Machine-learning estimates for known or invented materials

Formula, Space group, Case, Functional, Formation energy [eV]
Na₂AcF₆, "P4₂/mnm, no. 136", "point defect Va_Na[0], in the sodium-rich limit", ML-r2SCAN, 6.8
Ba₃Zr₂B₆O₁₆, "P1̄, no. 2", "point defect Va_O[0], in the oxygen-rich limit", ML-r2SCAN, 6.1
NaZnIn₂, "Cmcm, no. 63", "point defect Va_Zn[0], in the zinc-rich limit", ML-r2SCAN, 0.4
barium tetragermanate (BaGe₄O₉), "P321, no. 150", "point defect Va_O[0], in the oxygen-rich limit", ML-r2SCAN, 3.6
quicklime (CaO), "Fm3̄m, no. 225", "point defect Va_O[0], in the oxygen-rich limit", ML-r2SCAN, 7.3
Y₂Cu(CrO₄)₂(TeO₃)₂, "P1̄, no. 2", "point defect Va_Cu[0], in the copper-rich limit", ML-r2SCAN, 3.2
Cs₄U₃Si₄O₁₇, "Cm, no. 8", "point defect Va_O[0], in the oxygen-rich limit", ML-r2SCAN+U, 5.4
potassium cuprate(III) (KCuO₂), "C222₁, no. 20", "point defect Va_O[0], in the oxygen-rich limit", ML-r2SCAN+U, 1.6
Zr3BN5, P21/c, "neutral N vacancy, N-rich", ML-r2SCAN+rVV10, 2.8
La₂MgCu₂, "P4/mbm, no. 127", "point defect Va_La[0], in the lanthanum-rich limit", ML-r2SCAN, 2.3
PaFeC₂, "P4/nmm, no. 129", "point defect Va_Pa[0], in the protactinium-rich limit", ML-r2SCAN, 5.1
yttrium dihydride (YH₂), "R3m, no. 160", "point defect Va_Y[0], in the yttrium-rich limit", ML-r2SCAN, 3.2
KSr₂YBr₈, "P1̄, no. 2", "point defect Va_Br[0], in the bromine-rich limit", ML-r2SCAN+rVV10, 3.9
NaLiAl₂C₂, "Fddd, no. 70", "point defect Va_C[0], in the carbon-rich limit", ML-r2SCAN, 2.7
Cs₅Mo₇N₁₂, "Pm, no. 6", "point defect Va_N[0], in the nitrogen-rich limit", ML-r2SCAN, 1.9
Nb2MoPdS10, Cmcm, "neutral S vacancy, S-rich", ML-r2SCAN+rVV10, 0.9
Hf₂HgGa, "Fm3̄m, no. 225", "point defect Va_Hg[0], in the mercury-rich limit", ML-r2SCAN, 0.9
lutetia (Lu₂O₃), "R3̄c, no. 167", "point defect Va_O[0], in the oxygen-rich limit", ML-r2SCAN, 7.2
cobalt phosphoselenide (CoPSe), "P2₁3, no. 198", "point defect Va_Se[0], in the selenium-rich limit", ML-r2SCAN, 3.6
ThPtGa, R-3m, "neutral Ga vacancy, Ga-rich", ML-r2SCAN, 2.0
aluminium sulfide (Al₂S₃), "R3̄m, no. 166", "point defect Va_S[0], in the sulfur-rich limit", ML-r2SCAN, 3.0
Ta₁₅W, "I2₁2₁2₁, no. 24", "point defect Va_W[0], in the tungsten-rich limit", ML-r2SCAN, 3.3
C₆H₁₄N₈O₁₀S, "C2/c, no. 15", "point defect Va_C[0], in the carbon-rich limit", ML-r2SCAN, 1.7
Y₂AsSe, "R3̄m, no. 166", "point defect Va_Se[0], in the selenium-rich limit", ML-r2SCAN, 4.8